Values estimated by a neural network for possibly hypothetical materials:

Task: estimate the ML model of the study of adsorption in HSE06+D4 (starting from r2SCAN's structures) result for the (1-12) face of C₁₃H₁₂ClNO₂ (P-1).
Answer: adsorption energy of S by HSE06+D4 0.36 eV

Q: What does ML-BEEF-vdW, on RPBE's structures give for the (110) surface of Ta6O5Sb (Immm)?
A: The adsorption energy of S by BEEF-vdW is -2.27 eV.

Task: estimate the ML model of the study of adsorption in HSE06+D4 (starting from r2SCAN's structures) result for the (110) face of Cu7 Pd1 Si2 Y2 (P2).
Answer: adsorption energy of CH3 by HSE06+D4 0.05 eV

Task: estimate the ML-r2SCAN result for the (111) face of Lu1 Mg1 O3 (Pnma).
Answer: adsorption energy of H2O by r2SCAN -1.46 eV

Task: estimate the ML model of the study of adsorption in HSE06+D4 (starting from r2SCAN+rVV10's structures) result for the (0001) surface of Mg4Hf3Au4 (P-3m1).
Answer: adsorption energy of H by HSE06+D4 -0.21 eV

Q: What does ML-RPBE give for the (201) face of Hg1 Ho2 Nb2 (P4/mbm)?
A: The adsorption energy of O by RPBE is -2.90 eV.

Q: What does an ML model of the study of adsorption in HSE06+D4 (starting from r2SCAN+rVV10's structures) give for the (100) face of K1 Sb1 (P2₁/c)?
A: The adsorption energy of CO by HSE06+D4 is -0.23 eV.

Q: What does an ML model of the study of adsorption in HSE06 (starting from r2SCAN's structures) give for the (010) surface of NiH12C19SN2O (P-1)?
A: The adsorption energy of CO by HSE06 is -0.17 eV.

Q: What does ML-r2SCAN give for the (021) face of B4 Rh8 Sn5 (Cmmm)?
A: The adsorption energy of H by r2SCAN is -0.41 eV.

Q: What does ML-BEEF-vdW, on RPBE's structures give for the (100) face of As4 Ni4 Y3 (Immm)?
A: The adsorption energy of CO by BEEF-vdW is -1.79 eV.

Q: What does an ML model of the study of adsorption in HSE06 (starting from r2SCAN's structures) give for the (100) face of Ag1 Au1 Hf4 Mn1 Ni1 (Pmma)?
A: The adsorption energy of H by HSE06 is -1.03 eV.

Task: estimate the ML-RPBE result for the (111) surface of SrPt8Ir22Zn (P4/mmm).
Answer: adsorption energy of OH by RPBE -0.01 eV

Task: estimate the ML model of the study of adsorption in HSE06 (starting from r2SCAN's structures) result for the (0001) surface of YRh3 (P63/mmc).
Answer: adsorption energy of H by HSE06 -0.89 eV

Q: What does ML-r2SCAN give for the (011) face of Cr2 Hf1 O8 (Cmcm)?
A: The adsorption energy of F by r2SCAN is 1.54 eV.

Task: estimate the ML-RPBE result for the (100) face of Bi1 Cr1 Fe2 (P4/nmm).
Answer: adsorption energy of N by RPBE -0.49 eV

Task: estimate the ML model of the study of adsorption in HSE06+D4 (starting from r2SCAN's structures) result for the (11-22) face of Cr1 S6 Ti3 (P-31c).
Answer: adsorption energy of H2O by HSE06+D4 -0.97 eV

Q: What does an ML model of the study of adsorption in HSE06+D4 (starting from r2SCAN's structures) give for the (211) face of diiron boride (I4/mcm)?
A: The adsorption energy of O by HSE06+D4 is -0.94 eV.

Task: estimate the ML model of the study of adsorption in HSE06 (starting from r2SCAN's structures) result for the (001) face of As3 O25 V7 (P4/n).
Answer: adsorption energy of OH by HSE06 2.34 eV

Q: What does ML-RPBE give for the (100) face of Ag3 Hg2 Sr2 (C2/m)?
A: The adsorption energy of N by RPBE is 0.90 eV.

Q: What does ML-r2SCAN give for the (110) face of H2 Nb3 Ru5 (P4/mbm)?
A: The adsorption energy of S by r2SCAN is -3.12 eV.

Q: What does ML-r2SCAN give for the (11-2) face of As2 Cd2 Cl1 Sb1 (C2/c)?
A: The adsorption energy of H by r2SCAN is 0.20 eV.

Task: estimate the ML-RPBE result for the (10-10) surface of ScZr2SiN2 (P63mc).
Answer: adsorption energy of O by RPBE -1.85 eV

Task: estimate the ML-r2SCAN result for the (116) surface of Cu2Mo2O5 (Pmma).
Answer: adsorption energy of F by r2SCAN -1.69 eV

Task: estimate the ML-RPBE result for the (130) face of Mg2 Rh6 Sn6 Zn1 (Cmmm).
Answer: adsorption energy of N by RPBE 0.64 eV